Machine-learning estimates, not calculations

With ML-predicted HSE, we obtain for the O-In pair (O_{i}–In_{Hf}) in baddeleyite-type hafnia a binding energy (positive if they attract) (In_Hf(-1) + O_i(0) → In_Hf–O_i(-1)) of 0.18 eV.
Calculations on Br migration by the interstitial mechanism in Ge (Fd-3m) (diamond-cubic, charge -1) with ML-r²SCAN yield a migration barrier of 1.18 eV.
Calculations on the W-Cl pair (W_{Hf}–Cl_{O}) in hafnon (hafnium silicate) with ML-estimated HSE yield a binding energy (positive if they attract) (Fermi level at the conduction band's bottom) of 1.07 eV.
With surrogate r²SCAN, we obtain for C migration by the interstitial mechanism in BeO (P63mc) (wurtzite, charge +2) a migration barrier of 1.83 eV.